# A fitted model's guesses (not calculations)

We ran ML-r²SCAN on the (201) surface of Ti3Ge2 (P4/mbm) and found that its surface energy is 1.8 J/m².

When BiSiTe3 (R-3, rhombohedral) is calculated with ML-HSE06, the predicted band gap is 1.2 eV.

When Ru(0001) on LaOBr(001) (matlockite structure) is calculated with ML-r2SCAN+rVV10 (remark: this method failed a lab check), the work of separation is 0.6 J/m².

We ran an ML model of a dielectric-dependent hybrid + spin-orbit coupling on β-Al0.5In0.5GaO3/β-Al0.5In0.25Ga1.25O3 on β-Al0.5Ga1.5O3(001) (remark: this method failed a lab check) and found that its hole barrier from the first layer into the second is 0.2 eV.

When Ni3Ga3Al (Ia-3d, cubic) is calculated with ML-r²SCAN, the shear modulus is 76 GPa.

We ran an ML model of a dielectric-dependent hybrid + spin-orbit coupling on the junction between β-Al0.75In0.5Ga0.75O3 and β-Al1.25In0.5Ga0.25O3, strained to β-Al0.75Ga1.25O3 (−201) (remark: this method failed a lab check) and found that its electron barrier from the first layer into the second is 0.4 eV.

We ran an ML model of a learned potential on non-crystalline (Al2O3)0.455(La2O3)0.198(SiO2)0.347 and found that its density is 3.8 g/cm³.

We ran ML-HSE06 + spin-orbit coupling on the junction between Ga0.375In0.625As and AlAs, strained to In0.5Al0.5As (001) (remark: this method failed a lab check) and found that its hole barrier from the first layer into the second is 0.4 eV.

We ran ML-r²SCAN on Ag2MgGeO4 (P2/m, monoclinic) and found that its formation energy is -1.5 eV per atom.

When Ba2Co(SeO3)3 (P-1, triclinic) is calculated with ML-r2SCAN+U, the hole mass is 19 m_e.

When non-crystalline Si0.91Mg0.09O0.64N0.85 is calculated with ML-r2SCAN with HSE06's shift (remark: a learned potential made the glass; this method failed a lab check), the predicted Tauc gap is 5.0 eV.

We ran ML-r2SCAN+rVV10 on the (11-23) surface of KNa3Sb4O12 (P-3m1) and found that its surface energy is 1.2 J/m².